Crystal; Theory; Interfacial dipole energy [eV]
TaRu(101) (P4/mmm) on top of Rb2S3(110) (Cmc2_1); ML-r2SCAN+rVV10; 1.10